Surrogate-model predictions

| Compound | Method | Remark | Work of separation [J/m²] |
|---|---|---|---|
| Fd-3m LuIr2(110) on R-3 SbI3(01-12) | ML-r²SCAN+rVV10 | this method failed a lab check: work of separation | 2.12 |
| ThTe (110)/AgI (100) junction | ML-r²SCAN+rVV10 | this method failed a lab check: work of separation | 0.85 |
| R32 Ni3S2(10-11) on P21/m HfTe3(001) | ML-r²SCAN+rVV10 | - | 0.74 |
| Fd-3m Ca2Ta2O7(100) on P63mc AlN(11-20) | ML-r²SCAN+rVV10 | - | 1.65 |
| TiTe2 (0001)/YNi2 (100) junction | ML-r²SCAN+rVV10 | - | 1.62 |
| Ta2C (01-11)/CuAlTe2 (103) junction | ML-r²SCAN+rVV10 | this method failed a lab check: work of separation | 2.05 |
| ZrAl3 (101)/CsICl2 (10-11) junction | ML-r²SCAN+rVV10 | this method failed a lab check: work of separation | 1.88 |
| Ag2F (10-10)/LuTaO4 (11-1) junction | ML-r²SCAN+rVV10 | this method failed a lab check: work of separation | 0.96 |